Properties predicted by machine learning for materials that may not exist (not first-principles results).

[ML-r²SCAN+U] AlCrF6 in P-1: upper limit of the phonon spectrum = 762 cm^-1
[ML-r²SCAN] HgO in Ibam: upper limit of the phonon spectrum = 622 cm^-1
[ML-r²SCAN] Co4Mn3Ni in I4/mmm: upper limit of the phonon spectrum = 320 cm^-1
[ML-r²SCAN] HNa5S5 in Pmn2_1: upper limit of the phonon spectrum = 2211 cm^-1
[ML-r²SCAN] Ca16ZrGe15O48 in P-1: upper limit of the phonon spectrum = 809 cm^-1
[ML-r²SCAN] BaSe6SiTe in Pnma: upper limit of the phonon spectrum = 460 cm^-1
[ML-r²SCAN] Ce8Cu2O20Pb in I4_1/a: upper limit of the phonon spectrum = 649 cm^-1
[ML-r²SCAN+U] CrGaMn2O4 in P-3m1: upper limit of the phonon spectrum = 661 cm^-1